Surrogate-model predictions

[ML-predicted r²SCAN+rVV10] ScPt (110)/InP (110) (remark: this method failed a lab check: work of separation): work per unit area to separate the interface into two free surfaces = 1.95 J m-2